Rough figures, taken from calculations and perturbed at random

Formula	Symmetry	Case	Theory	Remark	Result
TiO2	P42/mnm	As migration by the interstitial mechanism, rutile, charge +5	approximate r2SCAN	The test that the top is a first-order saddle didn't settle	long-range migration barrier (along [0 0 1]) 0.48 eV
Si	Fd-3m	Li atom at an interstitial site carrying total charge +1, diamond-cubic	approximate HSE06	-	rate-limiting migration barrier (in all three dimensions) 0.82 eV
rutile GeO2	-	La in interstitial configuration in the +3 charge state	approximate HSE06	r2SCAN's barrier changed by -0.31 eV from the smaller supercell to the larger, so it may not be converged in the cell's size; In r2SCAN a form with the displaced host atom further from the guest, or the host further rearranged, lies up to 0.1 eV below the lowest compact form	migration barrier (in all three dimensions) 2.09 eV
GaP	-	interstitial Mn atom with charge +2, zinc-blende, unpaired electrons: 5	approximate HSE06	-	migration enthalpy (in all three dimensions) 1.03 eV